Predictions of a model fitted to DFT for known or invented materials (not first-principles results)

At the ML-DD-RSH-CAM with spin-orbit coupling level, C14H14BrN (space group P-1) shows a predicted VBM–CBM gap of 5.56 eV. According to ML-r2SCAN with HSE06 band edges, TiCu on InGaP₂(001) (remark: this method failed a lab check) has a Schottky barrier to the conduction band of 0.71 eV. According to ML-r2SCAN, an isolated Cr solute atom in α-wolfram has an enthalpy of solution from the pure element of 0.36 eV. At the ML-r2SCAN+rVV10 level, amorphous AlTeS (atomic ratio Al:Te:S = 20:46:34) (remark: a learned potential made the glass) shows a Young's modulus of 24.1 GPa. According to ML-r2SCAN, orthorhombic BS(SH) (space group No. 62) has a K_0 of 14.5 GPa. At the ML-r2SCAN+rVV10 level, Pnma Sb2S3(101) on Cc Cu2GeS3(010) (remark: this method failed a lab check) shows a work of separation of 0.37 J/m^2. According to ML-r2SCAN, La2CuGe (space group Amm2) has a shear modulus of 26.0 GPa. According to ML-r2SCAN, monoclinic monobasic potassium phosphate (KH₂PO₄) (space group No. 13) has a hole eff. mass of 14.9 mₑ. At the ML-r2SCAN+rVV10 level, tetragonal Mg₃In₂Ag₂HgS₈ (space group No. 100) (remark: without LO-TO splitting) shows a maximum zone-center phonon frequency (no LO-TO splitting) of 390 1/cm. According to ML-r2SCAN+rVV10, monoclinic Cs₃La₂CeS₆ (space group No. 12) has a predicted VBM–CBM gap of 0.76 eV. According to ML-HSE06 on a learned potential's paths, diffusion of interstitial Rb in tetragonal rubidium monouranate (Rb₂UO₄) (space group No. 139) (ion charge: 1, path: the easiest) has a migration barrier of 0.30 eV. According to ML-r2SCAN+rVV10, cubic Zn₃O(Se₂)(TeO₃) (space group No. 198) has a hole eff. mass of 3.6 mₑ. At the ML-r2SCAN level, the (100) half-Heusler DyPdBi surface (from the bulk band edges) (remark: 4f levels left out) shows an ionization energy of 3.55 eV. At the ML-r2SCAN+rVV10 with HSE06 band edges level, Pm-3m Ba3SnO(110) on R-3m CuCrO2(11-20), fit 3 (remark: this method failed a lab check) shows a Schottky barrier to the conduction band of 1.23 eV. At the ML-r2SCAN level, Nb4Mo2N9 (space group Pmmm) shows an electrical resistivity at 300 K of 97 uOhm cm. At the ML-r2SCAN level, orthorhombic Ni₁₄PdAl (space group No. 38) shows a predicted VBM–CBM gap of 0.00 eV.